Surrogate-model predictions

Y2BiO2(001) (I4/mmm)/Bi2Al4O9(010) (Pbam)
functional: ML-r²SCAN+rVV10
remark: this method failed a lab check: work of separation
work of separation: 1.42 J/m²

I4/mcm Ta2Si(211) on Cmcm ZrSi(010)
functional: ML-r²SCAN+rVV10
work of separation: 3.42 J/m²

PtCoO2(0001) (R-3m)/SrHg(100) (Pm-3m)
functional: ML-r²SCAN+rVV10
work of separation: 4.6 J/m²

Ni2B(110) (I4/mcm)/Tb(10-11) (P6_3/mmc)
functional: ML-r²SCAN+rVV10
work of separation: 4.15 J/m²

P4/mmm NbIr(101) on P-3m1 Ho2O2Se(01-11)
functional: ML-r²SCAN+rVV10
remark: this method failed a lab check: work of separation
work of separation: 1.8 J/m²

ThSe(100) (Fm-3m)/VFeSb(100) (F-43m)
functional: ML-r²SCAN+rVV10
remark: this method failed a lab check: work of separation
work of separation: 2.55 J/m²

LiAlSi(110) (F-43m)/Ca2Ta2O7(110) (Fd-3m)
functional: ML-r²SCAN+rVV10
work of separation: 0.74 J/m²

NbAs(001) (I4_1md)/Ba2MgWO6(100) (Fm-3m)
functional: ML-r²SCAN+rVV10
remark: this method failed a lab check: work of separation
work of separation: 2.13 J/m²

W(110) (Pm-3n)/RbSmO2(10-14) (R-3m)
functional: ML-r²SCAN+rVV10
remark: this method failed a lab check: work of separation
work of separation: 1.55 J/m²

Ti2AlN(0001) (P6_3/mmc)/IrGe(011) (Pnma)
functional: ML-r²SCAN+rVV10
work of separation: 4.37 J/m²

Cu3Au(111)/Al-ended Ti3AlC2(0001) (312 MAX type) interface
functional: ML-r²SCAN+rVV10
remark: this method has passed no lab check, and failed one on pairs that react
work of separation: 3.09 J/m²

P21/m NbSe3(001) on Pm-3m TiRu(110)
functional: ML-r²SCAN+rVV10
work of separation: 2.66 J/m²

Ti3Se4(10-10) (P6_3/m)/CuAl(11-2) (C2/m)
functional: ML-r²SCAN+rVV10
work of separation: 1.46 J/m²

Cu2SnS3(010) (Cc)/Cu2ZnGeS4(110) (I-42m)
functional: ML-r²SCAN+rVV10
work of separation: 0.91 J/m²

NiSi(011) (Pnma)/Lu(10-11) (P6_3/mmc)
functional: ML-r²SCAN+rVV10
work of separation: 3.65 J/m²

Cr3C2(001) (Pnma)/MgB2(10-10) (P6/mmm)
functional: ML-r²SCAN+rVV10
work of separation: 5.12 J/m²

P63/mmc NiSb(0001) on R-3m ScAlCO(01-12)
functional: ML-r²SCAN+rVV10
remark: this method failed a lab check: work of separation
work of separation: 2.01 J/m²

ZrSiS(001) (P4/nmm)/CuAl2(110) (I4/mcm)
functional: ML-r²SCAN+rVV10
work of separation: 0.73 J/m²

VNi3(112) (I4/mmm)/ScAlO3(110) (Pnma)
functional: ML-r²SCAN+rVV10
remark: this method failed a lab check: work of separation
work of separation: 1.99 J/m²

Li(110) on SnO2(101) (rutile structure)
functional: ML-r²SCAN+rVV10
remark: this method failed a lab check: a work of adhesion's change between two substrates
work of separation: 3.59 J/m²

SmRh(100) (Pm-3m)/MgSc2S4(100) (Fd-3m)
functional: ML-r²SCAN+rVV10
remark: this method failed a lab check: work of separation
work of separation: 2.01 J/m²

LaMg3(111) (Fm-3m)/Th3N4(0001) (R-3m)
functional: ML-r²SCAN+rVV10
remark: this method failed a lab check: work of separation
work of separation: 1.39 J/m²

NbGa3(112) (I4/mmm)/Li(100) (Im-3m)
functional: ML-r²SCAN+rVV10
work of separation: 1.86 J/m²

MgAg(100) (Pm-3m)/ZnSb2O6(100) (P4_2/mnm)
functional: ML-r²SCAN+rVV10
remark: this method failed a lab check: work of separation
work of separation: 3.14 J/m²